Output of a DFT surrogate:

[ML-r²SCAN] InGaSb4 [R-3m]: plasma energy ħω_p = 4.09 eV
[ML-r²SCAN] Ti3GeC [Pc]: plasma energy ħω_p = 3.13 eV
[ML-r²SCAN] Ba3Ga3W8 [Immm]: plasma energy ħω_p = 3.05 eV
[ML-r²SCAN] Sc3MgNi2 [P4/mmm]: plasma energy ħω_p = 4.67 eV
[ML-r²SCAN+rVV10, from the Fermi surface] Au2Ag3 [P63/mmc]: mean plasma energy ħω_p = 7.74 eV
[ML-r²SCAN] Y2Pd5P2 [P-62m]: plasma energy ħω_p = 2.90 eV
[ML-r²SCAN+rVV10] Ba2B2SnSe4 [P4/mmm]: plasma energy ħω_p = 1.88 eV
[ML-r²SCAN] LaAgAs2 [Pbcm]: plasma energy ħω_p = 2.96 eV
[ML-r²SCAN] Li2Al2Zn4IrAu10 [Pmma]: plasma energy ħω_p = 5.72 eV
[ML-r²SCAN] Sc2MnSi3 [P63/mmc]: plasma energy ħω_p = 2.15 eV
[ML-r²SCAN] BaAl2Sn2 [Pnma]: plasma energy ħω_p = 1.54 eV
[ML-r²SCAN] Ca2Y14Al12Zn19 [P21/m]: plasma energy ħω_p = 2.10 eV
[ML-r²SCAN, from the Fermi surface] Pt2Ta4Ga [I4/mmm]: mean plasma energy ħω_p = 4.09 eV
[ML-r²SCAN] La7InGa3Ni8 [I-42m]: plasma energy ħω_p = 2.23 eV
[ML-r²SCAN] Y4Cu2PdPt [Pmmm]: Drude plasma frequency calculated with r2SCAN = 4.86 eV
[ML-r²SCAN] Cs2SrAg10F10 [P-6m2]: plasma energy ħω_p = 2.48 eV
[ML-r²SCAN+rVV10] Ca6Y11Ge2Sb2Se13 [P4/nbm]: plasma energy ħω_p = 2.88 eV
[ML-r²SCAN] Ta4NiSi [I422]: plasma energy ħω_p = 2.72 eV
[ML-r²SCAN] Ba2Sr4Ca3 [C2/m]: plasma energy ħω_p = 1.69 eV
[ML-r²SCAN] Mn2Al4Au25 [C2/m]: plasma energy ħω_p = 5.28 eV
[ML-r²SCAN] Mg2Al6In16GaNi3 [P1]: plasma energy ħω_p = 4.32 eV
[ML-r²SCAN] CuSc6Se5 [C2/m]: plasma energy ħω_p = 2.27 eV
[ML-r²SCAN] ErHf3Sc6N8 [P4/mmm]: plasma energy ħω_p = 4.58 eV
[ML-r²SCAN] LaTi4VCuRu5 [R-3m]: plasma energy ħω_p = 2.99 eV
[ML-r²SCAN] BaMg4Pd2 [I4/mcm]: plasma energy ħω_p = 4.29 eV
[ML-r²SCAN] Ca8Sn3Ge2C [Cmm2]: plasma energy ħω_p = 1.69 eV
[ML-r²SCAN] Fe3Pt [P4/mmm]: plasma energy ħω_p = 6.31 eV
[ML-r²SCAN] Pd5Sb2O2 [C2/m]: plasma energy ħω_p = 3.15 eV
[ML-r²SCAN] Sr2RuAu [I-42d]: plasma energy ħω_p = 2.47 eV
[ML-r²SCAN+rVV10] Rb3Sc2Cl7 [I4/mmm]: plasma energy ħω_p = 1.79 eV
[ML-r²SCAN] TiCr5C6 [C2/m]: Drude plasma frequency calculated with r2SCAN = 2.75 eV
[ML-r²SCAN] Ca5Y5Zn2In2Ga4 [Pm]: Drude plasma frequency calculated with r2SCAN = 1.80 eV